Surrogate-model predictions

surrogate r2SCAN+rVV10 gives Fe(110) bonded to LaScO₃(001) (orthorhombic perovskite structure) (remark: this method failed a lab check: a work of adhesion's change between two substrates) an interface separation energy of 1.75 J m-2.

surrogate r2SCAN+rVV10 predicts that P63/mmc Ti(0001) on R32 Ni3S2(01-12) has a work of separation per unit area of 4 J m-2.

surrogate r2SCAN+rVV10 predicts that I4/mmm Pt2Si(112) on F-43m GaAs(110) (remark: this method failed a lab check: work of separation) has a work of separation per unit area of 1.69 J m-2.

surrogate r2SCAN+rVV10 gives a cubic VH₂(111)/α-Cr₂O₃(0001) junction (remark: this method failed a lab check: work of separation) a work of separation per unit area of 1.89 J m-2.